LaTiSn$_2$Pd$_7$Pt (P4mm) / ML-DFT (r2SCAN) / modulus of elasticity in shear 41.6 GPa
Cr$_2$TiO$_5$ (chromium titanium oxide) (Cmc2$_1$) / ML-DFT (r2SCAN) / electronic contribution to the dielectric constant from r2SCAN 5.73
Mg6Ir3Zn (C2/m) / ML-DFT (r2SCAN) / bulk modulus 92 GPa
SrLa$_7$ZnInCu(31$\bar{2}$) surface (C2/m) / ML-DFT (r2SCAN) / work function φ 2.99 eV
trigonal zirconium(IV) molybdate (P$\bar{3}$1c), Mo-on-Zr antisite (MoZr), under the most favorable growth conditions for the defect / ML-r2SCAN+rVV10 with HSE06 band edges (remark: further charges may be stable) / defect formation energy with E$_F$ halfway between the VBM and CBM 0.10 eV
GaS(0001)/SrGeTeO$_6$(0001) interface / ML-r2SCAN+rVV10 with HSE06 band edges / valence band offset of the film with respect to the substrate -0.16 eV
Mn$_2$CrSbO$_6$(001) surface (P2$_1$/c) / ML-r2SCAN+rVV10 / ionization potential (IP) 4.91 eV
ordered Hg$_{0.5}$Zn$_{0.5}$O(210) surface (Pnma) / ML-DFT (r2SCAN) / surface energy per unit area 0.57 J/m2